Estimates for ideal, clean interfaces

compound & functional & remark & work of separation [J/m²] \\
\hline
MoGe2 (100) on Tc (10-10) & ML-predicted r2SCAN+rVV10 & - & 3.86 \\
SnO2 (100) on Cu2HgSiSe4 (110) & ML-predicted r2SCAN+rVV10 & - & 0.3 \\
Pm-3m ThRh3(100) on I-4 ZnIn2Te4(100) & ML-predicted r2SCAN+rVV10 & this method failed a lab check: work of separation & 2.61 \\
Fm-3m Co2MnSi(110) on Fm-3m Mg2Ge(111) & ML-predicted r2SCAN+rVV10 & this method failed a lab check: work of separation & 1.63 \\
TiSi2 (001) (Fddd) on Sr (0001) & ML-predicted r2SCAN+rVV10 & - & 1.7 \\
tetragonal HfO2 (001) on CaGa2As2 (10-14) & ML-predicted r2SCAN+rVV10 & - & 0.59 \\
Ti3AlN (100) on CuAl2 (110) & ML-predicted r2SCAN+rVV10 & - & 2.61 \\
CuBS2 (101) on TbN (100) & ML-predicted r2SCAN+rVV10 & - & 1.24 \\